Surrogate-model predictions

When NiAl(111) deposited on GeS(001) is calculated with ML-estimated r²SCAN+rVV10 (remark: this method failed a lab check: work of separation), the ideal work of separation is 1.7 J/m^2.
We ran ML-estimated r²SCAN+rVV10 on MgS(100) deposited on MgTe(11-20) and found that its ideal work of separation is 0.3 J/m^2.
We ran ML-estimated r²SCAN+rVV10 on Ga2S3(010) deposited on rhombohedral GeTe(11-20) and found that its ideal work of separation is 0.4 J/m^2.
When a film of Tl(0001) on Ti-terminated Ti2SnC(0001) is calculated with ML-estimated r²SCAN+rVV10 (remark: this method has passed no lab check, and failed one on pairs that react), the ideal work of separation is 2.3 J/m^2.
When ZrTe(10-11) deposited on Ta2AlC(0001) is calculated with ML-estimated r²SCAN+rVV10, the ideal work of separation is 3.5 J/m^2.
We ran ML-estimated r²SCAN+rVV10 on Si2CN4(100) deposited on KBr(100) and found that its ideal work of separation is 0.4 J/m^2.
When ZrB12(111) deposited on LiRhO2(0001) is calculated with ML-estimated r²SCAN+rVV10 (remark: this method failed a lab check: work of separation), the ideal work of separation is 1 J/m^2.
When P63/mmc Ti2AlN(0001) on Pna21 MgSiN2(120) is calculated with ML-estimated r²SCAN+rVV10 (remark: this method failed a lab check: work of separation), the ideal work of separation is 3.6 J/m^2.
We ran ML-estimated r²SCAN+rVV10 on VNi3(112) deposited on Sr(0001) and found that its ideal work of separation is 2.4 J/m^2.
When Im-3m Na(110) on P3121 BaZnO2(01-12) is calculated with ML-estimated r²SCAN+rVV10 (remark: this method failed a lab check: work of separation), the ideal work of separation is 0.8 J/m^2.
When PrMg2(111) deposited on ZrTe2(0001) is calculated with ML-estimated r²SCAN+rVV10, the ideal work of separation is 1.5 J/m^2.
When TaB2(10-11) deposited on InTe(111) is calculated with ML-estimated r²SCAN+rVV10, the ideal work of separation is 1.2 J/m^2.
We ran ML-estimated r²SCAN+rVV10 on Na(110) deposited on Nb3Ge(100) and found that its ideal work of separation is 1.2 J/m^2.
We ran ML-estimated r²SCAN+rVV10 on I-42m Cu2ZnGeSe4(001) on F-43m GaP(110) and found that its ideal work of separation is 0.6 J/m^2.
We ran ML-estimated r²SCAN+rVV10 on TiRu(100) deposited on Ti3AlC2(0001) and found that its ideal work of separation is 5 J/m^2.
We ran ML-estimated r²SCAN+rVV10 on a film of La(001) on Ta-terminated Ta2N(0001) (remark: this method has passed no lab check, and failed one on pairs that react) and found that its ideal work of separation is 3 J/m^2.
We ran ML-estimated r²SCAN+rVV10 on TaS2(0001) deposited on PbTe(111) (remark: this method failed a lab check: work of separation) and found that its ideal work of separation is 0.5 J/m^2.
We ran ML-estimated r²SCAN+rVV10 on PbSe(110) deposited on CdZnTe2(112) [zincblende (110)] and found that its ideal work of separation is 0.7 J/m^2.
When Ag3Sn(100) deposited on Zr5Te4(100) is calculated with ML-estimated r²SCAN+rVV10, the ideal work of separation is 1.1 J/m^2.
When TaN(10-10) [P-6m2] deposited on NbP(001) is calculated with ML-estimated r²SCAN+rVV10, the ideal work of separation is 3.7 J/m^2.
We ran ML-estimated r²SCAN+rVV10 on ZnSb(100) deposited on BeTe(100) and found that its ideal work of separation is 0.8 J/m^2.
When Cu2S(100) deposited on LaFeO3(100) is calculated with ML-estimated r²SCAN+rVV10, the ideal work of separation is 0.7 J/m^2.
When Nb5Te4(100) deposited on Zr3GeO8(101) is calculated with ML-estimated r²SCAN+rVV10 (remark: this method failed a lab check: work of separation), the ideal work of separation is 0.8 J/m^2.
We ran ML-estimated r²SCAN+rVV10 on Pd3B(001) deposited on MnS(100) (remark: this method failed a lab check: work of separation) and found that its ideal work of separation is 1.4 J/m^2.